Please note that all values here are machine-learned estimates of the indicated method's results, not actual calculations or measurements. Some random noise has been added.

What does estimated HSE06 give for the binding energy (neutral pair relative to its separate neutral parts, positive if bound) of a single Ag atom replacing Ge immediately neighbouring Ga at a site normally held by Ge in Ge (Fd-3m)? 0.0 eV.
The estimated HSE06 value of the pairwise binding energy for SiGe containing the Cu interstitial and Cd on the Ge sublattice as nearest neighbours (remark: all defects neutral) is about 1.7 eV.
At the estimated r2SCAN level, the interfacial segregation energy for one Sn atom in place of a host Si atom at the plane of contact between Cr3Si (A15) and SiGe(110) (remark: an idealized interface) is 0.2 eV.
The estimated r2SCAN number for the segregation energy (energy change on moving the dopant from inside the semiconductor to its most stable interface site) of Zr at an interstitial site placed at the Tl-on-Ge(110) interface (remark: an idealized interface) is -1.9 eV.
[estimated r2SCAN] The work of separation after relaxation for Mo2C(111) (ζ-Fe2N structure) coated with NiAl(110), with 3.1 O atoms per square nanometre at the boundary (remark: not checked against measurements) is 1.6 J/m².
For the overall binding energy for a vacancy decorated with one Sb and one Ga on adjacent substitutional sites in silicon (remark: all defects neutral), the estimated HSE06 value is 3.0 eV.
The estimated HSE06 functional places the association energy (energy released on pairing, with all species neutral) for the nearest-neighbour configuration of Ta on the Ge sublattice and Li occupying one Si site in SiGe at 2.5 eV.
Applied to SiGe (F-43m) with Cu on the Si sublattice sitting right next to a single F interstitial, estimated HSE06 gives the association energy (energy released on pairing, with all species neutral) as 0.6 eV.
The estimated HSE06 value of the binding energy for the nearest-neighbour configuration of O on the As sublattice and a single Cd atom replacing Ga in In0.5Ga0.5As, with In and Ga in alternate (001) planes (the real alloy is mostly random) (remark: all defects neutral) is 1.4 eV.
The short answer is that the estimated HSE06 neutral-state binding energy for a pair of adjacent defects in silicon comprising Ag substituting for Si and one N atom in an interstitial position is 0.7 eV.
With the estimated r2SCAN+rVV10 functional, the relaxed work of separation for Si-ended 312 MAX-type Ti3SiC2(0001) covered first with 1.2e15 atoms/cm² of Zr and then with AgMg(110) (remark: this method has passed no lab check, and failed one on pairs that react) works out to 2.79 J/m².
At the estimated HSE06 level, the neutral-pair binding energy (positive when the pair is more stable than its separate neutral parts) for the Mn interstitial immediately neighbouring a single N atom replacing O in monoclinic ZrO2 is 3.4 eV.
With exchange and correlation described by estimated r2SCAN, the interfacial segregation energy for an extra Mn atom between lattice sites sitting between the Sc3Si5 (AlB2 type with ordered vacancies) film and the Si(001) surface (remark: an idealized interface) is -2.0 eV.
The estimated HSE06 functional places the binding energy (separated minus paired, all defects neutral) for the first-neighbour pair formed by the Zr_Ge substitutional defect and a single O interstitial in SiGe, ordered as zinc blende (the real alloy is random) at 1.7 eV.
The pair binding energy (neutral charge states, negative if unbound) for Mo at an interstitial site in the first coordination shell of Br occupying one O site in α-Al2O3, according to estimated HSE06, is -0.1 eV.
